# Predictions of a model fitted to DFT

Calculations on Ti₃N₄ (space group P6₃/m, No. 176) with ML-r2SCAN yield a high-frequency dielectric constant ε∞ (r2SCAN) of 9.9.
With ML-r²SCAN+rVV10 with HSE06 band edges, we obtain for 1L BiOBr contacted by Tl(0001) (remark: this method failed a lab check) a Schottky barrier Φn of -0.52 eV.
With ML-HSE06, we obtain for a CuYCaTe₃(001) slab (space group P2₁/m, No. 11) (from the bulk band edges) a valence band maximum below the vacuum level of 5.19 eV.
Calculations on TbSb₃S₆ (space group P2₁/m, No. 11) with ML-r2SCAN (remark: without LO-TO splitting) yield a highest phonon wavenumber at q = 0 (without LO–TO splitting) of 340 1/cm.
With ML-r²SCAN+rVV10, we obtain for a neutral S vacancy defect in PuBi₃Tl₃S₈ (space group R-3m, No. 166) (S-rich growth conditions) an E_f of 1.66 eV.
With ML-r²SCAN with HSE06 band edges, we obtain for Sc3RuC4 on InGaP2(110) (remark: this method failed a lab check) a Schottky barrier Φn of 0.66 eV.
With ML-r²SCAN+rVV10, we obtain for NiS(10-11) deposited on RhTaO₄(010) (Pbcn) (remark: this method failed a lab check) an interfacial work of separation of 1.15 J m⁻².
Calculations on interstitial B in YBaBSe₄ (space group P2₁/m, No. 11) (at the chemical potential limit most favorable to the defect) with ML-r²SCAN+rVV10 with HSE06 band edges (remark: further charges may be stable) yield a formation energy ΔEf with the Fermi level at the center of the bandgap of 2.92 eV.
With ML-r2SCAN, we obtain for Zr₃Si₂C (space group Cmmm, No. 65) a formation enthalpy of -0.79 eV per atom.
Calculations on Mo₂Os₈Se₁₅ (space group C2/m, No. 12) with ML-r2SCAN yield a formation enthalpy of -0.26 eV per atom.
With ML-r2SCAN, we obtain for P in dilute solid solution in Hf (space group P6₃/mmc, No. 194) a ΔH_sol (elemental solute reference) of -0.81 eV.
With ML-r²SCAN with HSE06's shift, we obtain for amorphous Ga36Ge14Se50 (remark: a learned potential made the glass; this method failed a lab check) an estimated Eg (Tauc) of 1.27 eV.